ML-r²SCAN predicts that Mg$_{12}$SiSb$_2$Te in R-3m, No. 166 has an E$_{coh}$ with spin-orbit coupling of 2.26 eV/atom.

ML-r²SCAN predicts that Hf$_6$TiFeCu in I4mm, No. 107 has a predicted SOC-corrected band gap of 0.00 eV.

ML-r²SCAN gives Ti$_2$Zn$_3$Pt$_3$WN in P2$_1$/c, No. 14 a bulk modulus B of 205 GPa.

ML-r²SCAN predicts that MgAuIn in F-43m, No. 216 has a phonon free energy at 1000 K of -469 meV per atom.

ML-r²SCAN predicts that Rb$_2$PdF$_4$ in P2$_1$/c, No. 14 has a predicted hydrostatic deformation potential of the lowest direct gap (dE/d ln V) of -0.09 eV.

ML-r2SCAN+U gives TiTcO4 in P2/m a predicted E$_g$^dir of 1.04 eV.

ML-r2SCAN shifted to the HSE06 gap with spin–orbit coupling predicts that Pb2In3PaSe6 in C2/m has a limiting efficiency of a 0.5-micrometre-thick solar cell based on the direct absorption spectrum of 23.0 %.

ML-r²SCAN predicts that DyHf$_3$Ir$_2$ in Pmc2$_1$, No. 26 has a smallest principal Drude plasma energy ħω_p of 2.23 eV.